Values estimated by a neural network:

When Sr6Mg23 (space group Fm-3m, No. 225) is calculated with ML-DFT (r2SCAN) (remark: without LO-TO splitting), the highest zone-center phonon frequency is 264 cm⁻¹.

We ran ML-DFT (r2SCAN) on Cu2CdSiTe2S2 (space group Fmm2) (remark: without LO-TO splitting) and found that its highest zone-center phonon frequency is 442 cm⁻¹.

We ran ML-DFT (r2SCAN) on Bi3AsS6 (space group R3m, No. 160) (remark: without LO-TO splitting) and found that its highest zone-center phonon frequency is 309 cm⁻¹.

When Mn4SiO10 (space group P42/mnm, No. 136) is calculated with ML-r2SCAN+U (remark: without LO-TO splitting), the highest zone-center phonon frequency is 844 cm⁻¹.

When LiGaSe2 (space group P-6, No. 174) is calculated with ML-r2SCAN+rVV10 (remark: without LO-TO splitting), the highest zone-center phonon frequency is 371 cm⁻¹.

We ran ML-DFT (r2SCAN) on La5Fe2B6 (space group Cm, No. 8) (remark: without LO-TO splitting) and found that its highest zone-center phonon frequency is 843 cm⁻¹.

When LuSnTaO6 (space group Pc, No. 7) is calculated with ML-hybrid DFT (HSE06) (remark: without LO-TO splitting), the highest zone-center phonon frequency is 827 cm⁻¹.

We ran ML-r2SCANh on FrCsH2I4 (space group Pmn21, No. 31) (remark: without LO-TO splitting) and found that its highest zone-center phonon frequency is 1215 cm⁻¹.